Estimated by a model fitted to DFT

{"compound": "baddeleyite-type hafnium(IV) oxide", "system": "(C_O–Fe_i) defect complex", "method": "ML-predicted HSE06", "E_b (neutral pair from neutral constituents, positive means attraction) [eV]": 2.85}